Properties predicted by machine learning for possibly hypothetical materials:

Calculations on TlBiF6 [R-3] with ML-DFT-r2SCAN yield an isochoric specific heat at 298 K of 0.341 J/(g K).